Machine-learning estimates, not calculations

According to ML-estimated r2SCAN, interstitial manganese diffusion in monoclinic HfO$_{2}$ (hafnium dioxide) (#14) (monoclinic, q=0) has a migration barrier of 2.69 eV. At the ML-r2SCAN level, interstitial manganese diffusion in Si (elemental silicon) (q=+2) shows a migration barrier of 0.84 eV. According to ML-predicted r2SCAN, interstitial nitrogen diffusion in trigonal GeO$_{2}$ (germanium oxide) (#152) (α-quartz, q=-3) has a migration barrier of 1.59 eV. According to estimated r2SCAN, oxygen-vacancy-assisted migration of oxygen-site carbon in monoclinic ZrO$_{2}$ (zirconium oxide) (#14) (monoclinic, q=+2) has a migration barrier of 2.32 eV. According to ML-predicted r2SCAN, interstitial phosphorus diffusion in CdTe (cadmium(II) telluride) (q=+1) has a migration barrier of 0.64 eV. According to estimated r2SCAN, carbon-vacancy-assisted migration of carbon-site arsenic in hexagonal SiC (carborundum) (#186) (4H, q=-2) has a migration barrier of 3.42 eV. At the ML-r2SCAN level, Zn migration by the interstitial mechanism in SiO2 (P3221) (α-quartz, charge +1) shows a migration barrier of 0.1 eV. According to ML-predicted r2SCAN, oxygen-vacancy-assisted migration of oxygen-site carbon in trigonal La$_{2}$O$_{3}$ (lanthanum(III) oxide) (#164) (hexagonal, q=-2) has a migration barrier of 2.19 eV. According to estimated HSE06, interstitial sulfur diffusion in GaAs (gallium(III) arsenide) (q=+2) has a migration barrier of 1.23 eV. According to ML-estimated r2SCAN, silicon-vacancy-assisted migration of silicon-site beryllium in orthorhombic TiSi$_{2}$ (titanium disilicide) (#70) (C54) has a migration barrier of 0.95 eV. At the surrogate HSE06 level, yttrium-vacancy-assisted migration of yttrium-site zinc in cubic Y$_{2}$O$_{3}$ (yttrium(III) oxide) (#206) (bixbyite, q=-3) shows a migration barrier of 2.4 eV. According to surrogate r2SCAN, Ga migration by the interstitial mechanism in LiTaO3 (R3c) (rhombohedral, charge +3) has a migration barrier of 1.89 eV. According to ML-HSE06, interstitial palladium diffusion in cubic BN (boron nitride) (#216) (zinc-blende, q=+2) has a migration barrier of 2.25 eV. At the ML-estimated r2SCAN level, molybdenum-vacancy-assisted migration of molybdenum-site lanthanum in Mo (molybdenum) shows a migration barrier of 1.83 eV. According to ML-estimated r2SCAN, interstitial fluorine diffusion in Ag (elemental silver) has a migration barrier of 0.31 eV. At the surrogate HSE06 level, aluminum-vacancy-assisted migration of aluminum-site carbon in AlAs (aluminium arsenide) (q=-2) shows a migration barrier of 2.71 eV. At the ML-predicted r2SCAN level, interstitial tungsten diffusion in tetragonal TiO$_{2}$ (titania) (#136) (rutile, q=+3) shows a migration barrier of 1.89 eV. At the ML-HSE06 level, germanium-vacancy-assisted migration of germanium-site hydrogen in Ge (germanium) (q=+1) shows a migration barrier of 1.31 eV. At the estimated HSE06 level, interstitial copper diffusion in hexagonal WS$_{2}$ (tungsten disulphide) (#194) (bulk 2H, q=+2) shows a migration barrier of 0.65 eV. At the ML-estimated r2SCAN level, interstitial strontium diffusion in AlN (aluminium nitride) (q=+2) shows a migration barrier of 1.1 eV. At the ML-estimated r2SCAN level, zinc-vacancy-assisted migration of zinc-site titanium in ZnTe (zinc telluride) (q=-2) shows a migration barrier of 1.44 eV. According to ML-r2SCAN, Fe migration by the interstitial mechanism in C (Fd-3m) (diamond-cubic, charge 0) has a migration barrier of 1.97 eV.